C12H9ClFNO3 (P-1) by ML-r2SCAN+rVV10 => hole mass 10 m_e